Provenance: each value below was estimated by a machine-learned model emulating the named method, and none was calculated or measured. Some random noise has been added.

Using ML-predicted HSE06, we find that the Eb for neutral pair from neutral constituents (positive means attraction) for Fe on Be's site next to Ti on Be's site in wurtzite BeO (P63mc) is 1.2 eV.
For the binding energy (positive if bound) for neutral pair from neutral constituents for P on O's site next to interstitial Zn in β-Ga2O3 (C2/m), the ML-predicted HSE06 value is 1.47 eV.
For substitutional barium on the silicon site neighboring substitutional beryllium on the silicon site in zircon-type hafnium(IV) silicate, ML-predicted HSE06 gives the E_bind (neutral pair from neutral constituents, positive = bound) as 2.1 eV.
The short answer is that the ML-predicted HSE06 Eb for neutral pair from neutral constituents (positive if bound) for the complex formed by the Li interstitial and the Ag interstitial in rhombohedral LaAlO3 is about 0.8 eV.
With exchange and correlation described by ML-predicted HSE06, the pairing energy (positive if bound) for neutral pair from neutral constituents for Li_i-W_i in 4H-silicon carbide is 0.99 eV.
ML-predicted HSE06 binding energy (neutral defects, > 0 is attractive) for Bi on O's site next to Mg on Si's site in HfSiO4 (I41/amd): 6.04 eV.
Note on an O monovacancy paired with an interstitial vanadium atom in corundum (Al₂O₃): pair binding energy (positive = bound) for neutral pair from neutral constituents with ML-predicted HSE06 is 4.0 eV.
